Machine-learning estimates for possibly hypothetical materials (not calculations)

Task: estimate the ML-r2SCAN+rVV10 result for monolayer MoTe2 on ZrSiS.
Answer: unrelaxed work of adhesion 0.32 J m⁻²

Q: What does ML-r2SCAN+rVV10 give for Zr2Sc7S11 in C2/m?
A: The plasma frequency is 3.82 eV.

Task: estimate the ML-r2SCAN+rVV10 result for amorphous Si57C27H13O3 at 2.374 g/cm³ (remark: a learned potential made the glass).
Answer: formation energy E_f 0.04 eV/atom

Task: estimate the ML-DFT (r2SCAN) result for the SnHf6Sr4BaO19 (010) surface in P2/c.
Answer: surface energy 1.36 J m⁻²

Task: estimate the ML-r2SCAN with HSE06's shift result for (Al2O3)0.403(La2O3)0.277(HfO2)0.269(TiO2)0.05 glass (remark: a learned potential made the glass; this method failed a lab check).
Answer: estimated Tauc optical gap 5.00 eV

Task: estimate the ML-DFT (r2SCAN) result for the Sn4Au3K (100) surface in P4_1.
Answer: E_vac − E_F 3.75 eV

Q: What does ML-r2SCAN+rVV10 give for cubic HfRu (110) grown on hexagonal MnSb (10-10), coincidence cell 2 (remark: this method failed a lab check)?
A: The work of separation (WoS) is 2.50 J m⁻².

Task: estimate the ML-r2SCAN+rVV10 result for Na2CsBSe3 in Pmmn (at 300 K).
Answer: lattice thermal conductivity without isotope scattering 0.59 W/m·K

Q: What does ML-DFT (r2SCAN) give for RuSc2Y in Cmcm?
A: The estimated energy gap is 0.00 eV.

Q: What does ML-DFT (r2SCAN) give for ZnSrCaO3 in C2/m (remark: without LO-TO splitting)?
A: The highest phonon wavenumber at q = 0 (without LO–TO splitting) is 586 1/cm.

Task: estimate the ML-DFT (r2SCAN) result for the CdMgGe (10-10) surface in P-62m.
Answer: surface energy 0.70 J m⁻²

Task: estimate the ML-DFT (r2SCAN) result for Li2ScGe4BiS12 in C2/c.
Answer: hole effective mass m_h* 1.79 m0